# Surrogate-model predictions for possibly hypothetical materials (not calculations)

ML-r²SCAN+rVV10 predicts that melt-quenched amorphous Ta-B-O (cation ratio Ta:B = 92:8) (remark: a learned potential made the glass) has a Young's modulus of 89 GPa.
ML-r²SCAN+rVV10 predicts that amorphous Ti77Ta15La8 oxide (remark: a learned potential made the glass) has a Young's modulus of 114 GPa.
ML-r²SCAN+rVV10 predicts that amorphous Zr64Sr36 oxynitride with 17% N (remark: a learned potential made the glass) has a Young's modulus of 95 GPa.
ML-r²SCAN+rVV10 predicts that amorphous WZrOxNy (W:Zr = 83:17, O:N = 37:63) (remark: a learned potential made the glass) has a Young's modulus of 125 GPa.